Within ML-r2SCAN, hexagonal Ta₂RhC (#194) is found to have a modulus of rigidity of 89 GPa.

Within ML-r2SCAN with HSE06 band edges, the Nb₃Au₂/AlSb (110) contact (remark: this method failed a lab check) is found to have an Ec − EF at the interface of 0.9 eV.

Within ML-r2SCAN, Co alloyed with P (T = 700 K) is found to have a Gibbs free energy of grain boundary segregation of -0.9 eV.

tetragonal Rb₄AgF₅ (#79) was studied in ML-HSE06, where its predicted Eg equals 4.6 eV.

Within ML-r2SCAN, tetragonal Mg₃Sc₉In₄Ni₂ (#123) is found to have a bulk elastic modulus of 69 GPa.

Within ML-r2SCAN+rVV10 with HSE06 band edges, substitutional Pt on the Hf site (Pt_Hf) in trigonal HfS₂ (#164) (in the growth limit that most favours this defect) (remark: further charges may be stable) is found to have a midgap formation energy of 1.3 eV.

tetragonal Nb₂TeS₄ (113) (#132) was studied in ML-r2SCAN, where its surface energy σ equals 0.2 J/m².

amorphous In66Si29Ag5 oxide was studied in ML-r2SCAN+rVV10 (remark: a learned potential made the glass), where its ΔEf equals -2.1 eV/atom.

C2/m Sc₂Si₂O₇ (010)/Pmc2₁ AlGaN₂ (010) [wurtzite (10-10)] was studied in ML-r2SCAN+rVV10 with HSE06 band edges, where its VBO (film relative to the substrate) equals -1.7 eV.

monoclinic K₂Cr₂O₇ (#15) was studied in ML-r2SCAN, where its electronic part of the relative permittivity at the r²SCAN level equals 2.8.

orthorhombic LiCrVO₄ (#74) was studied in ML-r2SCAN+U and HSE06, where its ε∞ equals 4.4.

monoclinic Ag₂HgIn₂S₅ (302̄) (#5) was studied in ML-r2SCAN, where its surface energy σ equals 0.4 J/m².

amorphous Hf56La38Ti6 oxide was studied in ML-r2SCAN (remark: a learned potential made the glass), where its total dielectric constant (electronic + ionic) equals 22.

Within ML-PBEsol, trigonal Ta₂Fe₆AgN₂ (0001) (#164) is found to have a surface energy σ of 1.8 J/m².

Ti8ON3 (C2/m) was studied in ML-HSE06, where its predicted Eg equals 0.0 eV.

orthorhombic Be₂Al₂S₅ (#46) was studied in ML-r2SCAN, where its modulus of rigidity equals 38 GPa.